Machine-learning estimates, not calculations

Al3Sc (111) on HfGeO4 (112)
functional: ML-r²SCAN+rVV10
remark: this method failed a lab check: a work of adhesion's change between two substrates
work of separation: 2.24 J/m2

Fm-3m DyH2 (110)/Fd-3m LaRh2 (100) interface
functional: ML-r²SCAN+rVV10
work of separation: 2.44 J/m2

Sn (100) on B2O3 (01−11)
functional: ML-r²SCAN+rVV10
remark: this method failed a lab check: a work of adhesion's change between two substrates
work of separation: 0.25 J/m2

Pnma ZrGe (001)/Fd-3m La2Hf2O7 (110) interface
functional: ML-r²SCAN+rVV10
remark: this method failed a lab check: work of separation
work of separation: 1.17 J/m2

F-43m YNiSb (110)/Cmcm La3TaO7 (001) interface
functional: ML-r²SCAN+rVV10
work of separation: 1.49 J/m2

C2/c Pd5B2(201) on Pm-3m YAg(111)
functional: ML-r²SCAN+rVV10
work of separation: 3.53 J/m2

P63/mmc Co (10-10)/I41/amd YSi2 (103) interface
functional: ML-r²SCAN+rVV10
work of separation: 3.2 J/m2

Pm-3n Mo3Ga(110) on P4/mmm CuAu(001)
functional: ML-r²SCAN+rVV10
work of separation: 4.24 J/m2